Estimates, from a fitted model

# ML-estimated dielectric constant; ML-estimated high-frequency dielectric constant
ReC5ClO5 (Pnma, #62): 4.18, 3.06
SrB4Nb2O12: 12.1, 3.51
Ba1.34Sr0.66YbNbCe0.018O6.036: 34.2, 4.19
ZnBAsO: 11.9, 6.9
TaPrBa2O6: 40.3, 4.36
Co0.99Fe0.01HO2: 11.3, 5.5
NaVZnO4: 8.1, 3.36
Be0.6Mg0.4O: 8.7, 2.89